Crystal & Symmetry & Case & Theory & ΔE$_{ads}$(CO) at the RPBE level [eV] \\
\hline
AgAlS2 & I-42d & (110) surface & ML-RPBE & -0.37 \\